None of the values below was calculated or measured; each is a machine-learned estimate of what the named method would yield. Some random noise has been added.

Result for the Ru interstitial with interstitial Mo as its nearest neighbour in Si (remark: all defects neutral), estimated HSE06 level, pairwise binding energy: about 1.16 eV.
Turning to one Li atom in place of a host Si atom and an extra Ta atom between lattice sites on neighbouring sites in Si (remark: all defects neutral), the estimated HSE06 pair binding energy amounts to 2.74 eV.
Entry for a complex of F substituting for Ge and an extra Co atom between lattice sites at nearest-neighbour separation in germanium: estimated HSE06 neutral-pair binding energy = 2.0 eV.
The short answer is that the estimated HSE06 complex binding energy (sum of the two neutral formation energies minus that of the neutral pair) for interstitial C adjacent to an interstitial C atom in Ge (Fd-3m) is about 3.0 eV.
The estimated HSE06 functional places the binding energy (energy released when two neutral defects form a neutral pair) for a single Cu atom replacing Si paired with Ge on the Si sublattice at nearest-neighbour distance in Si (Fd-3m) at 0.2 eV.
